# Machine-learning estimates for known or invented materials (not first-principles results)

Sc2Zn3Si (Pmm2, orthorhombic) by ML-r²SCAN → luminous transmittance T_lum for a 10 nm thin film 34.3 %
CeSi2O6 (C2/m, monoclinic), at a temperature of 300 K by ML-r²SCAN → anharmonic linewidth/frequency (heat-capacity-weighted, %) 1.65
SrMnF4 (Cmc2_1, orthorhombic) by ML-r2SCAN+U → largest local moment 4.2 μ_B
Nb3NiEr3Ge2 (P-62m) by ML-r²SCAN → worst-axis resistivity scaling figure of merit ρ0 × λ 49.5 ×10⁻¹⁶ Ω m²
La4Pd12Au (Im-3m, cubic) by ML-r²SCAN → percentage of solar radiation absorbed by an opaque slab 50.9 %
Ag2MnPbCl6 (R3, rhombohedral) by ML-r2SCAN+U shifted to the HSE06 gap → direct-transition absorption onset at α = 1 × 10⁴ cm⁻¹ 4.37 eV
MgSe (Fm-3m), interstitial H by ML-HSE (remark: further charges may be stable) → (1+/0) level's depth below the conduction band minimum 0.65 eV
Nb2AuSn2 (C2/m, monoclinic) by ML-r²SCAN → single-crystal elastic constant C33 205 GPa